At the ML-HSE06 with spin–orbit coupling level, the interface of GaAs with InP1−xSbx (x = 0.375) grown on GaAs(001) (remark: this method failed a lab check) shows an electron barrier from the first layer into the second of -0.24 eV.
According to ML-HSE06 with spin–orbit coupling, the interface of GaP1−xSbx (x = 0.3125) with AlP grown on AlAs(001) (remark: this method failed a lab check) has an electron barrier from the first layer into the second of -0.64 eV.